Surrogate-model predictions

According to estimated r2SCAN+rVV10, the Al-ended 211 MAX-type Ti₂AlC (0001)–Ir (111) interface (remark: this method has passed no lab check, and failed one on pairs that react) has a W_sep of 4.92 J/m^2.